| crystal | symmetry | theory | plasma frequency [eV] |
|---|---|---|---|
| intermetallic Nb₆MoNi | I4/mmm | ML-r2SCAN | 4.6 |
| intermetallic SrHf₂Pt₂ | I4/mmm | ML-r2SCAN | 3.6 |
| SrCaNiAs2 | Cccm | ML-r2SCAN | 2.7 |
| Ba10Al2Zn3Fe21 | R-3m | ML-r2SCAN | 1.5 |